Output of a DFT surrogate

We ran ML-HSE06 hybrid DFT on CuC$_4$H$_4$O$_4$·H$_2$O [P$\bar{1}$] and found that its estimated least direct gap is 4.0 eV.

We ran ML-r2SCAN meta-GGA on RbBa$_2$ReO$_6$ [Fm$\bar{3}$m] and found that its hole density of states mass is 13 m_e.

We ran ML-r²SCAN+rVV10 on CaCu2GeSe4 [I222] and found that its gap slope with pressure is -155 meV/GPa.

When LaLuPt [P4/nmm] is calculated with ML-r2SCAN meta-GGA, the elastic constant (C12) is 59 GPa.

When AlCrNbO$_6$ [P4$_2$nm] is calculated with ML-r²SCAN+U shifted to the HSE06 gap, the refractive index at 589 nm is 2.9.

When the (20-3) surface of BCrO3 [C2/m] is calculated with ML-r2SCAN meta-GGA, the filled surface states above valence top is 0.47 eV.

When N at the Se position in ZrSe$_3$ [P2$_1$/m] is calculated with ML-HSE06 hybrid DFT (remark: further charges may be stable), the transition level below conduction band (0/-1) is 0.6 eV.

We ran ML-r2SCAN meta-GGA on SrAg$_2$As$_4$O$_{12}$ [P4/nbm] and found that its minimum lattice thermal conductivity is 1.0 W/(m K).

When KUO2(AlO3) [P21/c] (at 300 K) is calculated with ML-r2SCAN meta-GGA, the lattice thermal diffusivity is 0.8 mm²/s.

When SrMg$_2$As$_2$ [P$\bar{3}$m1] is calculated with ML-r²SCAN+rVV10 and r²SCAN, the hole Frohlich coupling is 0.9.

When Cs6Na9Dy2Bi3F30 [P21/c] is calculated with ML-r²SCAN+U shifted to the HSE06 gap, the direct absorption at 589 nm is 0 per μm.

We ran ML-r²SCAN+U on Ba$_3$TiO$_5$ [R3c] and found that its minimum lattice thermal conductivity is 0.73 W/(m K).